Machine-learning estimates, not calculations

## film of Ti$_{6}$Ge$_{5}$(110) [Ibam] on CuSe$_{2}$(001) [Pnnm]
surrogate r2SCAN+rVV10 results
separation work: 2.68 J/m2

## Pmmn RuB2(001) on P63/mmc Zr2InN(10-10)
surrogate r2SCAN+rVV10 results
separation work: 2.25 J/m2

## TiN(001) in contact with TeO$_{2}$(101)
surrogate r2SCAN+rVV10 results
remark: this method failed a lab check: a work of adhesion's change between two substrates
ideal work of separation (W$_{sep}$): 0.82 J/m2

## film of YCu$_{5}$(10-10) [P6/mmm] on MoO$_{2}$(100) [P4$_{2}$/mnm]
surrogate r2SCAN+rVV10 results
separation work: 2.63 J/m2

## film of Lu(0001) [P6$_{3}$/mmc] on YIr$_{2}$(111) [Fd-3m]
surrogate r2SCAN+rVV10 results
separation work: 3.93 J/m2

## film of TeO$_{3}$(01-12) [R-3c] on Y$_{2}$Ti$_{2}$O$_{7}$(100) [Fd-3m]
surrogate r2SCAN+rVV10 results
separation work: 2.25 J/m2

## Cu$_{3}$Au(111) in contact with MoN(0001)
surrogate r2SCAN+rVV10 results
remark: this method has passed no lab check, and failed one on pairs that react
ideal work of separation (W$_{sep}$): 2.25 J/m2

## Cmcm BaZnOS(010) on Pm-3m PbTiO3(100)
surrogate r2SCAN+rVV10 results
separation work: 0.63 J/m2

## film of IrO$_{2}$(100) [P4$_{2}$/mnm] on Nb$_{3}$B$_{2}$(110) [P4/mbm]
surrogate r2SCAN+rVV10 results
separation work: 5.69 J/m2

## I4/mcm Zr2Ni(211) on Cmcm CrB(010)
surrogate r2SCAN+rVV10 results
separation work: 5.14 J/m2

## Mg(0001) on TiAl-ended Ti3AlN(111) (antiperovskite structure)
surrogate r2SCAN+rVV10 results
remark: this method has passed no lab check, and failed one on pairs that react
ideal work of separation (W$_{sep}$): 2.19 J/m2

## film of NdSb(100) [Fm-3m] on K$_{2}$Se$_{3}$(110) [Cmc2$_{1}$]
surrogate r2SCAN+rVV10 results
remark: this method failed a lab check: work of separation
separation work: 0.59 J/m2

## film of TaTe$_{4}$(100) [P4/mcc] on Pd(111) [Fm-3m]
surrogate r2SCAN+rVV10 results
separation work: 1.74 J/m2

## film of Gd$_{3}$GaO$_{6}$(110) [Cmc2$_{1}$] on MgS(100) [Fm-3m]
surrogate r2SCAN+rVV10 results
separation work: 0.96 J/m2

## R3m NiS(11-20) on F-43m ZnS(110)
surrogate r2SCAN+rVV10 results
remark: this method failed a lab check: work of separation
separation work: 1.07 J/m2

## P4/mmm TiAlN2(001) [rock salt (100)] on Fd-3m LuIr2(110)
surrogate r2SCAN+rVV10 results
separation work: 3.34 J/m2